Estimates for ideal, clean interfaces

| compound | theory | remark | interfacial work of separation [J m⁻²] |
|---|---|---|---|
| rock-salt GdSb(100)/cubic LaTe(100) junction | ML-estimated r2SCAN+rVV10 | - | 1.47 |
| cubic MgPd(110)/hexagonal NaO(10-10) junction | ML-estimated r2SCAN+rVV10 | this method failed a lab check: work of separation | 1.34 |
| Pnnm FeAs2(010) on Pnma CaTiO3(010) | ML-estimated r2SCAN+rVV10 | - | 0.55 |
| Fm-3m RbI(110) on Pca21 ZrO2(100) | ML-estimated r2SCAN+rVV10 | - | 0.41 |